Rough figures, taken from calculations and perturbed at random

When Ca on Hf's site next to Zr on Hf's site in monoclinic HfO2 (space group P21/c) is calculated with approximate HSE06 (remark: the host may rearrange around Ca_Hf–Zr_Hf(0); the host may rearrange around Ca_Hf(0)), the binding energy of the pair in charge state 0 is -0.11 eV. We ran approximate HSE06 on an extra, interstitial H atom beside C in place of one O atom in baddeleyite (ZrO2) (remark: C_O–H_i(+7) may not be converged; C_O(+6) may not be converged) and found that its complex binding energy for total charge +7 is -0.19 eV. We ran approximate HSE06 on B on C's site next to Mg on C's site in diamond and found that its binding energy for all-neutral constituents is 3.1 eV. When substitutional sulfur on the nitrogen sublattice paired with a Ti_Al substitution in wurtzite AlN (space group P63mc) is calculated with approximate HSE06, the binding energy (positive if they attract) (between neutral defects) is 2 eV.